The numbers that follow are not calculations or measurements: all are machine-learned estimates of what the specified method would give. Some random noise has been added.

For the nearest-neighbour configuration of substitutional Fe on the Ge site and the Li interstitial in SiGe, ordered as zinc blende (the real alloy is random), the binding energy (cost of moving the two defects far apart, all species neutral) expected from ML-predicted HSE06 is 1.4 eV.
Here the interstitial detachment energy (cost of moving the added interstitial far from the cluster, all species neutral) for the dopant-decorated vacancy Ga2V in Si (Fd-3m) after capturing the W_i defect is given by ML-predicted HSE06 as 2.7 eV.
For reference, the ML-predicted HSE06 defect-defect binding energy for SiGe, ordered as zinc blende (the real alloy is random) with Sc at a site normally held by Si sitting right next to a single Br atom replacing Ge (remark: all defects neutral) is about 3.1 eV.
Based on ML-predicted HSE06, the total complex binding energy (summed formation energies of the neutral constituents minus that of the neutral cluster) for a monovacancy with three Sb and one In substituted in its first shell in Ge (Fd-3m) is estimated at 5.2 eV.
ML-predicted HSE06 interstitial trapping energy (energy before capture minus energy after, neutral charge states throughout) for a single N interstitial held at a vacant site bordered by two Sb in substitutional positions in Si (Fd-3m): 2.74 eV.
The value we adopt for the ML-predicted HSE06 stepwise interstitial binding energy of interstitial vanadium attached to a vacancy whose nearest neighbours include three As in Si (remark: all defects neutral) is 2.3 eV.
In ML-predicted HSE06, the neutral binding energy (referenced to the two isolated neutral defects, positive if pairing is favoured) associated with a monovacancy directly beside interstitial Au in germanium is 3.4 eV.
Evaluating the binding energy (cost of moving the two defects far apart, all species neutral) for Pt on the Ge sublattice directly beside the Ta_Ge substitutional defect in SiGe, ordered as zinc blende (the real alloy is random) with ML-predicted HSE06 gives 1.24 eV.
Evaluating the full dissociation energy (cost of separating the cluster into a vacancy and individual dopants, all neutral) for the vacancy-centred P2V cluster in silicon with ML-predicted HSE06 gives 3.5 eV.
